Output of a DFT surrogate for real and hypothetical materials (not calculations)

amorphous Si68Bi32 oxide by ML-r²SCAN+rVV10 (remark: a learned potential made the glass) => mass density ρ_m 4.50 g cm⁻³
interface of AlGaP (Al fraction 0.1875) with GaAs on Al0.5Ga0.5P(001) by ML-HSE06 + SOC (remark: this method failed a lab check) => conduction band offset of GaAs with respect to Al0.1875Ga0.8125P 0.03 eV
Ni2MnCuO6 [R3] by ML-HSE06 hybrid DFT => predicted bandgap 0.98 eV
Na3SbSe3 [R-3] by ML-r²SCAN+rVV10 => rigidity modulus 12.9 GPa
Ce (001)–SrO-terminated cubic perovskite-type SrTiO3 (001) interface by ML-r²SCAN+rVV10 with HSE06 band edges => electron Schottky barrier 0.01 eV
1L-GaSe in contact with NiTe2 by ML-r²SCAN+rVV10 with HSE06 band edges (remark: this method failed a lab check) => electron Schottky barrier 1.18 eV
calcium manganite (CaMnO3) [R-3], (0001) face, from the bulk band edges by ML-HSE06 hybrid DFT => ionization potential 4.81 eV
1L-PbI2 in contact with In (001) by ML-r²SCAN+rVV10 with HSE06 band edges (remark: this method failed a lab check) => electron Schottky barrier -0.20 eV
CaPb3/Cd2SeTe (001) by ML-r2SCAN meta-GGA => interfacial energy σ -0.83 J/m^2
Nb2RhTiSn2 [Pm] by ML-r2SCAN meta-GGA => hole effective mass 1.11 m_e
LiBe2GaSe4 [Pmn21] by ML-r²SCAN+rVV10 (remark: without LO-TO splitting) => highest optical phonon frequency at Γ 535 cm⁻¹
Na3VO4 [Pmn21] by ML-HSE06 hybrid DFT => predicted bandgap 5.66 eV
Ag(001) on Ta3N5(011) (pseudobrookite structure) by ML-r²SCAN+rVV10 with HSE06 band edges => electron Schottky barrier 0.03 eV
K2RbGaAs2 [Cmce], arsenic vacancy (VAs) by ML-HSE06 hybrid DFT (remark: further charges may be stable) => acceptor level (0/-) above E_v 1.27 eV
LiAg2PSe4 [I-4], (110) face, from the bulk band edges by ML-HSE06 hybrid DFT => ionization potential 6.26 eV
CsTiSe2S [P-1] by ML-HSE06 hybrid DFT => predicted bandgap 1.57 eV
Cu2CdSiTe4 [I-42m], (102) face by ML-r²SCAN+rVV10 => ionization potential 5.01 eV
Ba3Si2O7 [I4/mmm], Ba–Si antisite pair, charge: 0 by ML-r2SCAN meta-GGA => defect formation energy E_form of a closely spaced antisite pair 6.33 eV
Si5As6O25 [R3], (2-1-13) face by ML-r2SCAN meta-GGA => γ_surf 1.19 J/m^2
Zr solute in Ni at 750 K by ML-r2SCAN meta-GGA => ΔG_seg (bulk → GB) -1.12 eV
amorphous Ga60Te40 by ML-r²SCAN+rVV10 (remark: a learned potential made the glass) => Young's modulus E 46.6 GPa
Rb5Cu2SbCl16 [P4/m] by ML-HSE06 hybrid DFT => predicted bandgap 1.40 eV
Ni(111) on Nb-ended Nb2AlC(0001) (211 MAX structure) by ML-r²SCAN+rVV10 (remark: this method failed a lab check) => ideal work of separation 5.38 J/m^2
Bi2Te2S (0001)/CaAgP (10-10) by ML-r²SCAN+rVV10 with HSE06 band edges => valence band offset of Bi2Te2S with respect to CaAgP -1.34 eV
Cd0.75Mg0.25Se/MgS on InP(110) by ML-HSE06 + SOC (remark: this method failed a lab check) => valence band offset of Cd0.75Mg0.25Se with respect to MgS 1.27 eV
InAs0.25P0.75/InAs0.375P0.625 on InP(001) by ML-HSE06 + SOC (remark: this method failed a lab check) => valence band offset of InAs0.25P0.75 with respect to InAs0.375P0.625 -0.08 eV
Na2TaZnMoHO8 [Pnma] by ML-r2SCAN meta-GGA => electron effective mass 4.1 m_e
interface between crystalline MoZr and amorphous ZrO2 by ML-r2SCAN meta-GGA (remark: a learned potential made the glass; this method failed a lab check) => effective work function (EWF) 3.62 eV
Ni(001) on Ti-ended TiB2(0001) (aluminium diboride structure) by ML-r²SCAN+rVV10 (remark: this method failed a lab check) => ideal work of separation 5.72 J/m^2
monolayer ZrS3 on Nb(100) by ML-r²SCAN+rVV10 => ideal work of separation (unrelaxed) 6.47 J/m^2
Sc8Te3 [C2/m], Sc and Te on each other's sites, charge: 0 by ML-r²SCAN+rVV10 => defect formation energy E_form of a closely spaced antisite pair 2.17 eV
ReFeNi2 [Pmmm] by ML-r2SCAN meta-GGA => ω_p 4.48 eV